Estimates, from a fitted model

# ML-estimated volume per atom [Å³ per atom]; ML-estimated modulus of rigidity [GPa]
Rb$_6$Te$_{10}$I$_3$NCl$_3$O = 37.1 7.7
Ca$_2$Cu$_3$Br$_2$O$_4$ [No. 139] = 16.87 26.1
nickel nitride (Ni$_{12}$N$_5$) = 9.64 70
potassium chromium silver oxide (K$_7$Cr$_4$AgO$_{16}$) = 17.07 13.1
Cl3La0.98Pr0.02 = 26.7 16.0
praseodymium silver bromide (Pr$_8$Ag$_7$Br$_7$) = 27.6 18.0
nickel zirconium nitride (Ni$_2$Zr$_3$N) = 15.16 70
Ba0.06Sr0.94Cl2H12O6 = 10.73 11.9